{"compound": "interface between K (110) and anatase-structured TiO₂ (001)", "method": "ML-r2SCAN+rVV10", "remark": "this method failed a lab check", "work of adhesion (limited to the metal's work of cohesion) [J/m^2]": 0.295}
{"compound": "triclinic Sr₂InWO₆", "space_group": "P1̄, #2", "method": "ML-r2SCAN+U shifted to the HSE06 gap", "Δn(λ → ∞)": 0.037}
{"compound": "hexagonal ZnY₄Si₃O₁₃", "space_group": "P6₃, #173", "method": "ML-r²SCAN", "largest gap in the vibrational density of states (VDOS) [cm-1]": 202}
{"compound": "tetragonal HfW₂Si₂", "space_group": "P4/mbm, #127", "system": "point defect V_Si×, silicon-rich environment", "method": "ML-r²SCAN", "change in total magnetic moment [μ_B]": 0.00}
{"compound": "monoclinic AcGa₂AgGe₂S₉", "space_group": "P2₁/m, #11", "method": "ML-r²SCAN", "E(VB) − E(VB−1) [eV]": 0.016}
{"compound": "C4H7NaN2O3", "space_group": "C2221", "method": "ML-r2SCAN+rVV10", "E [GPa]": 29.8}
{"compound": "monoclinic ordered CsCdIn₀.₅Al₀.₅Te₃", "space_group": "C2/c, #15", "method": "ML-HSE06", "optical anisotropy Δn": 0.187}
{"compound": "monoclinic La₂ZrO₅", "space_group": "P2₁/c, #14", "method": "ML-r²SCAN", "ωLO,max at Γ [cm-1]": 690}
{"compound": "tetragonal UNBr", "space_group": "P4/nmm, #129", "method": "ML-r2SCAN+rVV10", "elastic stiffness C44 [GPa]": 26.2}
{"compound": "monoclinic ordered Y₃Mg₁.₅Zn₀.₅(001)", "space_group": "P2₁/m, #11", "method": "ML-r²SCAN", "direction-averaged surface stress (tensile positive) [N/m]": 0.51}
{"compound": "trigonal Hf₈Sn₄ON₃", "space_group": "P3̄m1, #164", "method": "ML-r²SCAN", "imaginary dielectric function ε2 (interband only) at 2 eV": 17.0}
{"compound": "hexagonal Ta₂WRu", "space_group": "P6/mmm, #191", "method": "ML-r²SCAN", "bare Drude plasma energy [eV]": 4.02}